The numbers that follow are not calculations or measurements: all are machine-learned estimates of what the specified method would give. Some random noise has been added.

System: the Au_Zn substitutional defect and interstitial Cl in adjacent positions in the ZnO lattice; functional: ML-HSE06; pair stabilization energy (energy saved by combining two neutral defects into a neutral complex): 1.78 eV.
The ML-HSE06 data give the pair binding energy for the nearest-neighbour pair of interstitial Nb and Nb occupying one Ge site in Ge (Fd-3m) (remark: all defects neutral) as 1.89 eV.
Next is bixbyite Y2O3 containing a single In atom replacing Y and Sr at a site normally held by Y as nearest neighbours (remark: all defects neutral), where ML-HSE06 puts the pair binding energy at 0.65 eV.
Checked the ML-r2SCAN+rVV10 relaxed separation work for Ir(111) in contact with rock salt-type TiN(110) across an interface containing 1.3e15 atoms/cm² of H (remark: this method has passed no lab check, and failed one on pairs that react) and got 1.99 J/m2.
For a system consisting of In(101) on β-YF3-type YF3(111) with 1.15 ML of Mg trapped beneath the film (remark: not checked against measurements), the ML-r2SCAN interfacial work of separation (both surfaces relaxed, impurity retained by the one that binds it more strongly) is about 0.80 J/m².
As for the Sc_Hf substitutional defect next to an interstitial Ag atom in HfSiO4 (I41/amd), the binding energy (separated minus paired, all defects neutral) with ML-HSE06 comes out at about 6.10 eV.
Note on the Cu(111)/LaScO3(100) (orthorhombic perovskite structure) boundary decorated with H at a dose of 5.1e14 cm^-2 (remark: this method failed a lab check: a work of adhesion's change between two substrates): interfacial work of separation (both surfaces relaxed, impurity retained by the one that binds it more strongly) with ML-r2SCAN+rVV10 is 1.1 J/m2.
For the C_O substitutional defect in the first coordination shell of an interstitial B atom in tetragonal SrTiO3, we find the ML-HSE06 defect binding energy (pair and separate parts all uncharged, positive means bound) to be 4.07 eV.
Density functional theory with ML-r2SCAN+rVV10 puts the relaxed work of separation for Ta-ended ε-Fe2N-type Ta2N(0001) coated with Cu(111), with 2.8 atoms of B per square nanometre at the boundary (remark: this method has passed no lab check, and failed one on pairs that react) at about 4.40 J/m2.
For the Ca-on-Ge substitution directly beside the H_i defect in SiGe, ordered as zinc blende (the real alloy is random), we find the ML-HSE06 pair binding strength (energy by which the neutral pair lies below its separate neutral constituents) to be about 2.6 eV.
The ML-HSE06 prediction for the pairing energy (isolated neutral defects minus neutral pair, positive if bound) of an interstitial Nb atom as a nearest neighbour of P substituting for Se in bulk 2H-WSe2 is about 2.3 eV.
The ML-r2SCAN result for the segregation energy of the Ta_i defect at the interface of SiGe(001) with an overlayer of Yb (remark: an idealized interface) is -1.38 eV.
Within ML-r2SCAN+rVV10, the relaxed adhesion energy (work per area to split the interface, minimized over which surface keeps the impurity) for a layer of Cu(001) on a substrate of W5Si3-type W5Si3(101) with 1.2e15 B atoms per square centimetre sandwiched between them (remark: this method has passed no lab check, and failed one on pairs that react) comes to 3.17 J/m².
